Estimated by a model fitted to DFT

Crystal, Case, Functional, Migration barrier [eV]
hexagonal lanthana, "migration of the Se_O–V_O pair, q=+2", surrogate r²SCAN, 1.16
bixbyite scandia, "diffusion of interstitial silver, q=0", ML-predicted r²SCAN, 1.13
zinc-blende ZnTe, "migration of the F_Te–V_Te pair, q=+1", estimated r²SCAN, 1.94
rutile titania, "diffusion of interstitial hydrogen, q=-1", estimated r²SCAN, 0.94